Estimates, from a fitted model

For each compound: ML-estimated enthalpy of formation from the elements [eV/atom]; ML-estimated room-temperature thermal conductivity [W/(m K)]; ML-estimated characteristic Debye temperature [K]; ML-estimated volume per atom [Å³]; ML-estimated melting point [K]
P4/nmm TaSeO is -1.82 6.7 229 17.00 1600
CoK is 0.23 23 144 35.1 690
TlFe3O6 is -1.47 4.8 417 11.76 1600
MgGa2H8 is 0.00 4.4 273 13.66 330
Eu4Sb3S8Cl is -1.50 0.9 226 25.2 1300
WK3O3N is -1.79 1.3 232 19.80 1100
Hg3Ag is -0.04 40 102 21.2 480
H0.5Ti0.9Mn0.1O2 is -2.76 2.9 579 10.53 1400
Cu4Gd3 is -0.23 11 200 20.3 1000
BiTeF is -1.13 1.1 151 25.6 880
CsF2I is -1.98 0.69 137 26.2 570
Ta0.95Re0.05P0.83 is -0.87 10 407 15.73 2400
CsGe3Cl13 is -1.26 0.8 143 31.1 330
ErCo0.6Ba0.4O2.968 is -2.93 2.4 374 12.93 1900
Sm2Ba3O6 is -3.31 1.4 301 18.76 2100
GdLi is 0.00 17 201 27.4 980
Sn2Eu2S7 is -1.26 1.3 245 23.1 1300
Zn5Ba is -0.22 18 272 20.4 960
Na2ZrO3 is -2.88 4.2 528 12.64 1900
P63/mmc IrTb10B3 is -0.38 1.2 225 24.2 1400
EuPSe4 is -0.93 1.5 171 27.0 1000
SeI2 is 0.04 0.8 113 37.9 410
SrCl is -2.07 26 212 30.1 1200
YbKF is -2.13 1.6 208 27.1 1100
Sc3S4 is -2.20 15 441 19.74 2000
Pr3Hg2 is -0.46 7.4 146 29.3 1200
FeS0.3325Se0.9975 is -0.41 2.8 226 17.68 1000
Rb2Zn3H4O6 is -1.52 2.3 287 13.36 860
CoAg2Br2Cl2 is -0.70 0.46 135 24.6 640
YSBr is -2.33 2.8 209 28.7 1500
Cs2Na0.4Ag0.6CeCl6 is -2.32 0.53 168 32.1 970
ZrEr3Cl13 is -2.42 1.0 185 28.1 880